Task: estimate the ML-r2SCAN+rVV10 result for amorphous 27.4Ga2O3–36.9SnO2–35.7SiO2 (mol%) (remark: a learned potential made the glass).
Answer: ΔEf -2.16 eV atom⁻¹

Q: What does ML-r2SCAN+rVV10 give for amorphous 63.4SiO2–29ZrO2–7.5B2O3 (mol%) (remark: a learned potential made the glass)?
A: The ΔEf is -3.07 eV atom⁻¹.

Task: estimate the ML-DFT (r2SCAN) result for Ti65B27W8 amorphous alloy (remark: a learned potential made the glass).
Answer: ΔEf -0.21 eV atom⁻¹

Q: What does ML-DFT (r2SCAN) give for Zr71Cu29 amorphous alloy (remark: a learned potential made the glass)?
A: The ΔEf is 0.01 eV atom⁻¹.

Q: What does ML-r2SCAN+rVV10 give for amorphous Te73Zr13W10Al4 oxide (remark: a learned potential made the glass)?
A: The ΔEf is -1.63 eV atom⁻¹.

Q: What does ML-r2SCAN+rVV10 give for amorphous Si53Co25P22 oxide (remark: a learned potential made the glass)?
A: The ΔEf is -2.60 eV atom⁻¹.

Task: estimate the ML-r2SCAN+rVV10 result for a-Ag21Se79 (remark: a learned potential made the glass).
Answer: ΔEf 0.06 eV atom⁻¹

Task: estimate the ML-r2SCAN+rVV10 result for amorphous 80HfO2–14.7SiO2–5.3Nb2O5 (mol%) (remark: a learned potential made the glass).
Answer: ΔEf -3.51 eV atom⁻¹

Task: estimate the ML-DFT (r2SCAN) result for amorphous Ti66Hf34 (remark: a learned potential made the glass).
Answer: ΔEf 0.09 eV atom⁻¹

Q: What does ML-r2SCAN+rVV10 give for a-Ge4Se96 (remark: a learned potential made the glass)?
A: The ΔEf is 0.06 eV atom⁻¹.

Task: estimate the ML-DFT (r2SCAN) result for Ta72Zr17B11 amorphous alloy (remark: a learned potential made the glass).
Answer: ΔEf 0.07 eV atom⁻¹

Q: What does ML-DFT (r2SCAN) give for a-Ni83N13P4 (remark: a learned potential made the glass)?
A: The ΔEf is 0.08 eV atom⁻¹.

Task: estimate the ML-r2SCAN+rVV10 result for amorphous 52.1SnO2–21.2In2O3–26.7BaO (mol%) (remark: a learned potential made the glass).
Answer: ΔEf -1.99 eV atom⁻¹

Task: estimate the ML-r2SCAN+rVV10 result for amorphous 29.3Y2O3–34.3SnO2–13.6Ga2O3–22.9SiO2 (mol%) (remark: a learned potential made the glass).
Answer: ΔEf -2.85 eV atom⁻¹

Q: What does ML-r2SCAN+rVV10 give for amorphous 72.6SnO2–14Ga2O3–13.4In2O3 (mol%) (remark: a learned potential made the glass)?
A: The ΔEf is -1.80 eV atom⁻¹.

Task: estimate the ML-r2SCAN+rVV10 result for amorphous 75P2O5–25Ga2O3 (mol%) (remark: a learned potential made the glass).
Answer: ΔEf -2.30 eV atom⁻¹